Values estimated by a neural network for materials that may not exist (not calculations)

With ML-r2SCAN meta-GGA, we obtain for amorphous Sb24Ge25S38Se13 (remark: a learned potential made the glass) a zero-frequency dielectric constant of 17.4.

Calculations on glassy Mg–Ge–Ti–Ta–O (26.7 at.% Mg, 8.4 at.% Ge, 3.8 at.% Ti, 2.9 at.% Ta and 58.2 at.% O) with ML-r2SCAN meta-GGA (remark: a learned potential made the glass) yield a zero-frequency dielectric constant of 12.0.

Calculations on glassy Si–Hf–Sr–O (16.9 at.% Si, 14.1 at.% Hf, 3.4 at.% Sr and 65.5 at.% O) with ML-r2SCAN meta-GGA (remark: a learned potential made the glass) yield a zero-frequency dielectric constant of 9.3.

Calculations on glassy In–Sn–Zn–Ta–O (12.9 at.% In, 9.2 at.% Sn, 7.7 at.% Zn, 7 at.% Ta and 63.1 at.% O) with ML-r2SCAN meta-GGA (remark: a learned potential made the glass) yield a zero-frequency dielectric constant of 16.6.

With ML-r2SCAN meta-GGA, we obtain for glassy Al–Mg–O–N (28.6 at.% Al, 24.4 at.% Mg, 6.1 at.% O and 40.8 at.% N) (remark: a learned potential made the glass) a zero-frequency dielectric constant of 10.7.

With ML-r2SCAN meta-GGA, we obtain for glassy Zr–Al–O (22.1 at.% Zr, 13.5 at.% Al and 64.4 at.% O) (remark: a learned potential made the glass) a zero-frequency dielectric constant of 18.2.

Calculations on glassy Hf–Y–Al–Zr–O–N (16.1 at.% Hf, 9.2 at.% Y, 8.4 at.% Al, 6.4 at.% Zr, 36.5 at.% O and 23.3 at.% N) with ML-r2SCAN meta-GGA (remark: a learned potential made the glass) yield a zero-frequency dielectric constant of 20.7.

Calculations on amorphous Ge55Te27S18 with ML-r2SCAN meta-GGA (remark: a learned potential made the glass) yield a zero-frequency dielectric constant of 26.9.

With ML-r2SCAN meta-GGA, we obtain for amorphous Co60Mg23Nb17 oxide (remark: a learned potential made the glass) a zero-frequency dielectric constant of 15.2.

Calculations on glassy Zr–Al–Hf–O (18 at.% Zr, 15.4 at.% Al, 2.5 at.% Hf and 64.1 at.% O) with ML-r2SCAN meta-GGA (remark: a learned potential made the glass) yield a zero-frequency dielectric constant of 17.1.

Calculations on glassy In–Zn–Sn–Ga–O (28.8 at.% In, 8.2 at.% Zn, 2.5 at.% Sn, 1.6 at.% Ga and 58.8 at.% O) with ML-r2SCAN meta-GGA (remark: a learned potential made the glass) yield a zero-frequency dielectric constant of 15.5.

Calculations on glassy In–Bi–O (20.4 at.% In, 19.6 at.% Bi and 60 at.% O) with ML-r2SCAN meta-GGA (remark: a learned potential made the glass) yield a zero-frequency dielectric constant of 21.1.

Calculations on amorphous Si68Sr19Se13 oxide with ML-r2SCAN meta-GGA (remark: a learned potential made the glass) yield a zero-frequency dielectric constant of 6.22.

Calculations on glassy GeAsSe (atomic ratio Ge:As:Se = 42:18:40) with ML-r2SCAN meta-GGA (remark: a learned potential made the glass) yield a zero-frequency dielectric constant of 17.7.

With ML-r2SCAN meta-GGA, we obtain for amorphous Zn73Mg11Al8Fe8 oxide (remark: a learned potential made the glass) a zero-frequency dielectric constant of 11.8.

With ML-r2SCAN meta-GGA, we obtain for glassy Si–Ti–O–N (17.3 at.% Si, 16.7 at.% Ti, 62 at.% O and 4 at.% N) (remark: a learned potential made the glass) a zero-frequency dielectric constant of 10.1.

With ML-r2SCAN meta-GGA, we obtain for amorphous Zr36Ta34Y30 oxide (remark: a learned potential made the glass) a zero-frequency dielectric constant of 21.1.

Calculations on amorphous Zn88Si12 oxide with ML-r2SCAN meta-GGA (remark: a learned potential made the glass) yield a zero-frequency dielectric constant of 11.1.

With ML-r2SCAN meta-GGA, we obtain for glassy Ti–Si–Zr–O (20.3 at.% Ti, 7.7 at.% Si, 5.3 at.% Zr and 66.7 at.% O) (remark: a learned potential made the glass) a zero-frequency dielectric constant of 18.5.

Calculations on glassy Ge–Mg–Si–O (22.3 at.% Ge, 13.2 at.% Mg, 2.3 at.% Si and 62.3 at.% O) with ML-r2SCAN meta-GGA (remark: a learned potential made the glass) yield a zero-frequency dielectric constant of 8.4.

Calculations on glassy Mg–In–O (38.7 at.% Mg, 9.1 at.% In and 52.3 at.% O) with ML-r2SCAN meta-GGA (remark: a learned potential made the glass) yield a zero-frequency dielectric constant of 11.3.

Calculations on glassy Si–Zr–O–N (27.6 at.% Si, 7.3 at.% Zr, 55.3 at.% O and 9.8 at.% N) with ML-r2SCAN meta-GGA (remark: a learned potential made the glass) yield a zero-frequency dielectric constant of 6.63.

Calculations on glassy Ti–Si–O (19 at.% Ti, 14.3 at.% Si and 66.7 at.% O) with ML-r2SCAN meta-GGA (remark: a learned potential made the glass) yield a zero-frequency dielectric constant of 11.2.

Calculations on amorphous Pd47Zr46Ge7 oxide with ML-r2SCAN meta-GGA (remark: a learned potential made the glass) yield a zero-frequency dielectric constant of 18.3.

Calculations on amorphous Al45Ga36Sr19 oxide with ML-r2SCAN meta-GGA (remark: a learned potential made the glass) yield a zero-frequency dielectric constant of 9.9.

Calculations on amorphous Al43Si35B22 oxide with ML-r2SCAN meta-GGA (remark: a learned potential made the glass) yield a zero-frequency dielectric constant of 5.21.

With ML-r2SCAN meta-GGA, we obtain for glassy In–B–O–N (38.3 at.% In, 6.8 at.% B, 29.7 at.% O and 25.3 at.% N) (remark: a learned potential made the glass) a zero-frequency dielectric constant of 18.9.

Calculations on glassy Zn–Al–Ga–O (23.7 at.% Zn, 11.2 at.% Al, 9.8 at.% Ga and 55.3 at.% O) with ML-r2SCAN meta-GGA (remark: a learned potential made the glass) yield a zero-frequency dielectric constant of 10.9.

Calculations on amorphous Si46Zr35Na19 oxide with ML-r2SCAN meta-GGA (remark: a learned potential made the glass) yield a zero-frequency dielectric constant of 9.4.

With ML-r2SCAN meta-GGA, we obtain for glassy Ta–Pb–Hf–O (14.5 at.% Ta, 11.1 at.% Pb, 9 at.% Hf and 65.4 at.% O) (remark: a learned potential made the glass) a zero-frequency dielectric constant of 20.2.

With ML-r2SCAN meta-GGA, we obtain for glassy Ga–Ta–Si–Zn–O (24.9 at.% Ga, 5.6 at.% Ta, 4.8 at.% Si, 1.9 at.% Zn and 62.8 at.% O) (remark: a learned potential made the glass) a zero-frequency dielectric constant of 10.9.

Calculations on glassy SiAsTeSe (atomic ratio Si:As:Te:Se = 26:13:27:34) with ML-r2SCAN meta-GGA (remark: a learned potential made the glass) yield a zero-frequency dielectric constant of 8.9.